Estimates, from a fitted model

Columns: ML-estimated ionization energy [eV]; ML-estimated thermal conductivity [W/(cm K)]; ML-estimated formation enthalpy [eV per atom]; ML-estimated band gap [eV]
P6PtO12 7.70, 0.0442, -2.05, 4.4
AsRhS 5.65, 0.142, -0.73, 1.3
GeSe0.04S0.96 (space group Pnma, orthorhombic) 5.59, 0.0184, -0.36, 1.6
SrSnS3 6.51, 0.0102, -1.32, 1.7
BaAuSeF 4.86, 0.0115, -2.14, 2.3
Cu1.98Li0.02SnS3 5.54, 0.0224, -0.43, 1.1
MgTi2Cr2S8 6.14, 0.0156, -1.28, 0.61
Rb2Fe5Sb4 3.26, 0.0259, -0.17, 0.48
SnH5CCl3N2 6.83, 0.0109, -0.49, 3.4
ZrSb4Se8 5.36, 0.0078, -0.52, 0.9
Ag2HC2Se2N2Cl 6.40, 0.0071, 0.04, 3.1
SnO5CCl3Pt2 7.49, 0.0238, -1.03, 2.1
Bi1.6Sb0.4O3 5.57, 0.0105, -1.27, 2.8
Hf5As4Se5S8 6.00, 0.0211, -1.17, 1.3
Ba3Yb2Br6Cl6 6.46, 0.0085, -2.59, 3.7
ZrS0.95Se1.05 6.48, 0.065, -1.64, 1.4
SiH6CNCl3 7.74, 0.0130, -0.66, 5.9
YGaTe3 5.57, 0.0113, -1.02, 0.8
ZrS1.52Se0.48 6.74, 0.061, -1.71, 1.6
La0.7B0.3O1.25As2 4.71, 0.0203, -1.72, 1.1
RbLi2As 2.75, 0.0243, -0.65, 1.4
Y3S8 6.24, 0.0286, -1.68, 2.2
Cd0.25Pb0.75Cl2 7.67, 0.00473, -1.26, 4.3
Li0.05Cu1.95SnS3 5.52, 0.0210, -0.44, 1.1
Ho2AgIBr6 7.02, 0.00414, -1.72, 3.7
AlGe 4.82, 0.103, -0.05, 0.75
Cl2Te 6.64, 0.0122, -0.51, 2.3
ZrSe1.12S0.88 6.48, 0.063, -1.62, 1.4
Cr2Se2.95S0.05 5.61, 0.0255, -0.71, 0.70
Cs3Sb2I8.96Cl0.04 5.74, 0.00280, -0.97, 2.0
AgH8C3O3N5 (space group C2/c) 6.92, 0.0128, -0.34, 3.8